However they are worded, all statements below give machine-learned estimates of the named method's results, not calculations or measurements. Some random noise has been added.

If ML-estimated r2SCAN meta-GGA is used for the molybdenum interstitial at an interface site in the amorphous Y₂O₃/SiGe (001) stack (remark: an idealized interface; a learned potential made the glass), the resulting segregation energy (dopant energy at the best interface site minus that inside the semiconductor) is -0.7 eV.
With ML-estimated HSE06 hybrid DFT, the incremental interstitial binding energy for cobalt at an interstitial site added to the vacancy-dopant cluster C2V in Si (remark: all defects neutral) is 2.99 eV.
Within the ML-estimated HSE06 hybrid DFT approximation, the binding energy (positive if they attract) (between neutral defects) for a nearest-neighbor Nb$_{\mathrm{i}}$–Zn$_{\mathrm{i}}$ pair in Si takes the value 1.00 eV.
We consider Zn on the Be site paired with an interstitial Ni atom in bromellite (beryllium oxide), for which the ML-estimated HSE06 hybrid DFT pairing energy (> 0 is attractive) for neutral defects is about 1.2 eV.
What does ML-estimated r2SCAN+rVV10 give for the interfacial work of separation of the Sb (0001)/ε-TaN-type TaN (101̄1) interface with 4.5 atoms/nm² of carbon (remark: this method has passed no lab check, and failed one on pairs that react)? about 0.6 J m-2.
The entry for the (Ni_Al + O_i) complex in rhombohedral LaAlO3 records the ML-estimated HSE06 hybrid DFT pair binding energy for neutral defects (positive = bound) as 0.2 eV.
At the ML-estimated HSE06 hybrid DFT level, the Eb (neutral defects, positive means attraction) for Br on As's site next to interstitial Mn in zinc-blende AlAs (F-43m) is 0.63 eV.
Question: For a film of Sb (0001) on LaPO₄ (010) with sulfur impurities at 5.4e14 cm⁻² at the interface (remark: not checked against measurements), what is the work of separation in ML-estimated r2SCAN meta-GGA? Answer: 0.1 J m-2.
Note that the ML-estimated r2SCAN meta-GGA segregation energy (energy change on moving the dopant from inside the semiconductor to its most stable interface site) for the Ta/Si (110) heterointerface hosting a single vanadium interstitial (remark: an idealized interface) is -3.08 eV.
Applied to selenium on the Ge sublattice at the interface of Ge (001) with an overlayer of amorphous Ho₀.₇Si₀.₃O₁.₄₁N₀.₁₆ (remark: an idealized interface; a learned potential made the glass), ML-estimated r2SCAN meta-GGA gives the interfacial dopant segregation energy as -1.1 eV.
Turning to the Re (0001)/VB (111) interface with an amount of fluorine equivalent to 2/3 ML (remark: this method has passed no lab check, and failed one on pairs that react), the ML-estimated r2SCAN+rVV10 relaxed work of separation amounts to 1.2 J m-2.
ML-estimated r2SCAN meta-GGA predicts the relaxed separation energy per unit area for In (101) on TaN-terminated Ta₂N (1̄21̄1) with 1.2e15 atoms/cm² of carbon between them (remark: not checked against measurements) to be 0.6 J m-2.
Method: ML-estimated r2SCAN meta-GGA; property: best-site segregation energy (interface minus semiconductor interior); structure: an interstitial boron atom at the interface that Si (110) forms with YZn (remark: an idealized interface); value: -3.46 eV.
Using ML-estimated r2SCAN+rVV10, we find that the relaxed interfacial work of separation for the W (110)/LaAlO₃ (112̄0) junction incorporating a sheet density of 8.7e14 nitrogen atoms per cm² (remark: this method failed a lab check: a work of adhesion's change between two substrates) is 1.5 J m-2.
Evaluating the relaxed separation work for MoB₂ (101̄4) coated with Cu (111), with 1.1e15 atoms/cm² of carbon at the boundary (remark: not checked against measurements) with ML-estimated r2SCAN meta-GGA gives 1.4 J m-2.
